Calculated results with some random noise added

1. α-Al2O3, Mg on Al's site next to N on O's site: approximate HSE06 (remark: Mg_Al–N_O(-2) is lower with its parts further apart) -1/-2 ionization level above the VBM 3.88 eV
2. HfO2 (Pca21), Ti on Hf's site: approximate HSE06 0/-1 level relative to the VBM 3.45 eV